## Sr<sub>2</sub>Zn<sub>2</sub>O<sub>2</sub>SeS in P3m1, trigonal, selenium-site nitrogen
ML-r²SCAN with HSE06 band edges results
remark: further charges may be stable
(-/0) acceptor level above the valence band: 1.01 eV

## crystalline NbCr on amorphous HfSiO4
ML-r2SCAN results
remark: a learned potential made the glass; this method failed a lab check
effective work function (EWF): 4.06 eV

## YAuZn2Al in P1
ML-r2SCAN results
ω<sub>p</sub>: 5.25 eV

## Hg0.1875Cd0.8125Te/CdS0.375Te0.625 on CdTe(110)
ML-HSE06 + SOC results
remark: this method failed a lab check
conduction band discontinuity ΔE<sub>c</sub> (positive if higher in CdS<sub>0.375</sub>Te<sub>0.625</sub>): -0.24 eV

## 1L-SnO contacted by Td-WTe<sub>2</sub>
ML-r²SCAN+rVV10 results
unrelaxed work of adhesion: 0.20 J m⁻²

## Rb<sub>2</sub>CaZn<sub>2</sub>Si<sub>2</sub>H<sub>10</sub>(0 1 0) surface in P-1, triclinic
ML-r2SCAN results
ionisation energy: 4.43 eV

## TiMoN in P4/nmm, tetragonal
ML-r2SCAN results
estimated band-gap energy: 0.00 eV

## amorphous As44Ge26S30
ML-r²SCAN+D3 results
remark: a learned potential made the glass
formation energy E<sub>f</sub>: -0.04 eV per atom

## CaLa3YbMn5O15 in P4/mmm, (110) surface
ML-RPBE results
ΔE_O (RPBE): 1.07 eV

## amorphous Pt38Fe34Zr28 oxide
ML-r²SCAN with HSE06's shift results
remark: a learned potential made the glass; this method failed a lab check
estimated Tauc bandgap E<sub>g</sub>: 3.81 eV

## Gd3MgAlAg2Sb2S11 in P-1, Mg vacancy, in the growth that favours it most
ML-r²SCAN+rVV10 with HSE06 band edges results
remark: further charges may be stable
formation energy (E<sub>F</sub> = E<sub>g</sub>/2): 0.58 eV

## Y<sub>6</sub>Ti<sub>2</sub>Ag in Immm, orthorhombic
ML-r2SCAN results
estimated band-gap energy: 0.00 eV